Task: estimate the ML-HSE result for CaSnO2 (space group R-3).
Answer: estimated SOC-corrected band gap 2.4 eV

Q: What does ML-HSE give for monoclinic IrGa$_{3}$Al$_{2}$ (space group Pm)?
A: The estimated SOC-corrected band gap is 0.0 eV.

Task: estimate the ML-r²SCAN result for tetragonal ZrPd$_{2}$Au (space group P4/mmm).
Answer: estimated SOC-corrected band gap 0.0 eV

Q: What does ML-HSE give for monoclinic Sr$_{2}$UTeO$_{8}$ (space group P2$_{1}$/c)?
A: The estimated SOC-corrected band gap is 3.8 eV.

Q: What does ML-r²SCAN+rVV10 give for C12Cl13IN2O4 (space group P21)?
A: The estimated SOC-corrected band gap is 2.7 eV.

Task: estimate the ML-HSE result for Y5Al3Se12 (space group Ia-3d).
Answer: estimated SOC-corrected band gap 2.0 eV

Q: What does ML-HSE give for rhombohedral RaPbF$_{6}$ (space group R-3)?
A: The estimated SOC-corrected band gap is 5.3 eV.

Task: estimate the ML-HSE result for Hf6Bi2PN (space group Fm-3m).
Answer: estimated SOC-corrected band gap 0.0 eV

Task: estimate the ML-r²SCAN result for Zr6VN4 (space group Immm).
Answer: estimated SOC-corrected band gap 0.0 eV

Task: estimate the ML-r²SCAN result for TaSbIrAl (space group R3m).
Answer: estimated SOC-corrected band gap 0.2 eV

Task: estimate the ML-r²SCAN result for LaScMgGe2 (space group I-4m2).
Answer: estimated SOC-corrected band gap 0.0 eV

Task: estimate the ML-HSE result for cubic CdLa$_{2}$O$_{4}$ (space group Fd-3m).
Answer: estimated SOC-corrected band gap 3.5 eV

Task: estimate the ML-r²SCAN result for La3Y2Sn3 (space group P63/mcm).
Answer: estimated SOC-corrected band gap 0.0 eV

Q: What does ML-HSEsol give for ScGaO3 (space group R3m)?
A: The estimated SOC-corrected band gap is 5.2 eV.

Task: estimate the ML-HSE result for hexagonal ZnBe$_{2}$Te$_{3}$ (space group P6$_{3}$/mmc).
Answer: estimated SOC-corrected band gap 1.4 eV

Task: estimate the ML-HSE result for monoclinic RbInFe$_{2}$Cl$_{8}$ (space group C2/m).
Answer: estimated SOC-corrected band gap 2.2 eV